Surrogate-model predictions

Si-I, Ge-Sc pair (Ge_Si–Sc_Si) by ML-predicted HSE06 hybrid DFT -> binding energy (positive if they attract) (Fermi level at mid-gap) 0.1 eV
monoclinic ZrO2, Ba-F pair (Ba_Zr–F_i) by estimated HSE06 hybrid DFT -> binding energy (positive if they attract) (Ba_Zr(-2) + F_i(-1) → Ba_Zr–F_i(-3)) 0.47 eV
4H-SiC, Bi-Cl pair (Bi_Si–Cl_C) by ML-HSE06 hybrid DFT -> binding energy (positive if they attract) (Bi_Si(+1) + Cl_C(+3) → Bi_Si–Cl_C(+4)) -1.44 eV
bixbyite In2O3 in Ia-3, B-F pair (B_In–F_i) by surrogate HSE06 hybrid DFT -> binding energy (positive if they attract) (B_In(0) + F_i(-1) → B_In–F_i(-1)) 0.33 eV
alpha-quartz GeO2 in P3121, N on O's site next to Zn on Ge's site by surrogate HSE06 hybrid DFT -> binding energy (positive if they attract) (N_O(-1) + Zn_Ge(-2) → N_O–Zn_Ge(-3)) -1.8 eV
cubic Sc2O3, As-F pair (As_O–F_O) by ML-predicted HSE06 hybrid DFT -> binding energy (positive if they attract) (between neutral defects) 3.2 eV
InGaZnO4 in P2/m, Ca-Si pair (Ca_In–Si_Ga), an ordered alloy by ML-HSE06 hybrid DFT -> binding energy (positive if they attract) (Fermi level at the conduction band's bottom) 0.43 eV
tetragonal SrTiO3 in I4/mcm, B-Ti pair (B_Ti–Ti_Sr) by ML-HSE06 hybrid DFT -> binding energy (positive if they attract) (B_Ti(-1) + Ti_Sr(+1) → B_Ti–Ti_Sr(0)) 0.18 eV
C in Fd-3m, Ga on C's site next to P on C's site by ML-predicted HSE06 hybrid DFT -> binding energy (positive if they attract) (Fermi level at mid-gap) -0.34 eV
zinc-blende ZnTe, N-Te pair (N_Te–Te_Zn) by estimated HSE06 hybrid DFT -> binding energy (positive if they attract) (Fermi level at the conduction band's bottom) 0.1 eV
anatase (TiO2), C-Nb pair (C_O–Nb_Ti) by surrogate HSE06 hybrid DFT -> binding energy (positive if they attract) (between neutral defects) 0.74 eV
cubic BN, vacancy-Na pair (Va_N–Na_i) by ML-HSE06 hybrid DFT -> binding energy (positive if they attract) (v_N(-1) + Na_i(0) + e⁻ → v_N–Na_i(-2)) 3.9 eV
corundum (Al2O3), Mg-Sn pair (Mg_Al–Sn_Al) by ML-estimated HSE06 hybrid DFT -> binding energy (positive if they attract) (Fermi level at the valence band's top) -0.13 eV
beta-Ga2O3, Mo-S pair (Mo_Ga–S_O) by ML-predicted HSE06 hybrid DFT -> binding energy (positive if they attract) (Mo_Ga(+3) + S_O(+2) → Mo_Ga–S_O(+5)) -1.44 eV
wurtzite GaN, S-Y pair (S_N–Y_Ga) by ML-HSE06 hybrid DFT -> binding energy (positive if they attract) (between neutral defects) -0.15 eV
HfZrO4 in Pc, B on Zr's site next to Sc on Zr's site, an ordered alloy by surrogate HSE06 hybrid DFT -> binding energy (positive if they attract) (B_Zr(0) + Sc_Zr(0) → B_Zr–Sc_Zr(0)) 1.07 eV
zinc-blende GaAs in F-43m, Si on Ga's site next to Sr on Ga's site by ML-HSE06 hybrid DFT -> binding energy (positive if they attract) (between neutral defects) 1.7 eV
alpha-quartz SiO2 in P3221, Hf-Sc pair (Hf_Si–Sc_Si) by surrogate HSE06 hybrid DFT -> binding energy (positive if they attract) (Hf_Si(0) + Sc_Si(0) → Hf_Si–Sc_Si(0)) 0.34 eV
zinc-blende Si0.5Ge0.5, As-Li pair (As_Si–Li_i), an ordered alloy by ML-predicted HSE06 hybrid DFT -> binding energy (positive if they attract) (between neutral defects) 0.16 eV
rhombohedral perovskite LaAlO3, Ga-Be pair (Ga_O–Be_i) by ML-predicted HSE06 hybrid DFT -> binding energy (positive if they attract) (Ga_O(+5) + Be_i(+2) → Ga_O–Be_i(+7)) -1.16 eV
cubic Y2O3 in Ia-3, Cl-K pair (Cl_O–K_i) by estimated HSE06 hybrid DFT -> binding energy (positive if they attract) (Cl_O(+1) + K_i(+1) → Cl_O–K_i(+2)) -0.15 eV
CuAu-I ordered InGaAs2 in P-4m2, Mn on In's site next to a vacancy of Ga, an ordered alloy by ML-predicted HSE06 hybrid DFT -> binding energy (positive if they attract) (Mn_In(-1) + v_Ga(-2) → Mn_In–v_Ga(-3)) -0.24 eV
monoclinic HfO2 in P21/c, Ca on Hf's site next to interstitial K by ML-predicted HSE06 hybrid DFT -> binding energy (positive if they attract) (Ca_Hf(0) + K_i(+1) → Ca_Hf–K_i(+1)) 0.39 eV
wurtzite AlN, Zn-Cr pair (Zn_Al–Cr_i) by ML-estimated HSE06 hybrid DFT -> binding energy (positive if they attract) (between neutral defects) 4.04 eV